# Machine-learning estimates (not simulated directly)

- orthorhombic Na4Lu2SeS8 [Immm, #71]: ML-r²SCAN + SOC conduction spin splitting coefficient α 0.0000 eV Å
- rhombohedral LiNa2YBr6 [R3, #146]: ML-r²SCAN + SOC conduction spin splitting coefficient α 0.0819 eV Å